# Approximate values from a learned model for real and hypothetical materials (not simulated directly)

Formula & Functional & Remark & Work of separation [J/m²] \\
\hline
film of body-centered cubic Nb(100) on orthorhombic InI(010) & ML-r2SCAN+rVV10 & this method failed a lab check & 1.53 \\
C2/m Ta2Te3(20-1) on P42/m PdS(001) & ML-r2SCAN+rVV10 & this method failed a lab check & 0.65 \\